Machine-learning estimates for materials that may not exist (not first-principles results).

At the ML model of a dielectric-dependent hybrid + spin-orbit coupling level, the LaxBi1−xScO3 (x = 0.5)/PbTiO3 heterojunction, strained to NaSbO3 (001) (remark: this method failed a lab check) shows a ΔEc (PbTiO3 relative to La0.5Bi0.5ScO3) of -1.16 eV. According to ML-r2SCAN+rVV10, CsCdN3O6 in No. 2 has an estimated VBM–CBM gap of 2.70 eV. At the ML-DFT-r2SCAN level, the (0001) surface of PrZrN2 in R-3m shows a workfunction of 3.03 eV. At the ML-DFT-r2SCAN level, CrAs3S6 in No. 182 shows a bulk elastic modulus of 20.1 GPa.